* Cr2CN (P-6m2): ML-DFT (r2SCAN) resistivity at 300 K 10.0 μΩ cm
* ordered ZrFeGe0.5Si0.5 (Pmma): ML-DFT (PBEsol) resistivity at 300 K 77 μΩ cm
* CaBe2Ge2-type NdNi2As2: ML-DFT (r2SCAN) resistivity at 300 K 32.5 μΩ cm
* SrCdIn intermetallic (C2/m): ML-DFT (r2SCAN) resistivity at 300 K 33.8 μΩ cm
* strontium platinum carbide SrPt2C4 (Immm): ML-DFT (r2SCAN) resistivity at 300 K 28.6 μΩ cm
* ScAg intermetallic (Pm-3m): ML-DFT (r2SCAN) resistivity at 300 K 18.8 μΩ cm
* Nb6C (R-3): ML-DFT (PBEsol) resistivity at 300 K 49 μΩ cm
* Th2Hg9Bi14Sb8 (P-6m2): ML-DFT (r2SCAN) resistivity at 300 K 126 μΩ cm
* Np8MnPt8Pb3 (F-43m): ML-DFT (PBEsol) resistivity at 300 K 190 μΩ cm
* Sn2Bi6Ru3Pt intermetallic (Pnnm): ML-DFT (r2SCAN) resistivity at 300 K 67 μΩ cm
* BaMgPd (P-62m): ML-DFT (r2SCAN) resistivity at 300 K 41.6 μΩ cm
* PdCu4 intermetallic (P312): ML-DFT (r2SCAN) resistivity at 300 K 2.89 μΩ cm
* Ni2SiP (P2_1/m): ML-DFT (r2SCAN) resistivity at 300 K 16.9 μΩ cm
* fluorite-type AuGa2: ML-PBEsol+SOC resistivity at 300 K 11.5 μΩ cm
* TaZn intermetallic (P4/mmm): ML-DFT (r2SCAN) resistivity at 300 K 12.3 μΩ cm
* TiW5Re2 intermetallic (P6_3/mmc): ML-DFT (r2SCAN) resistivity at 300 K 19.0 μΩ cm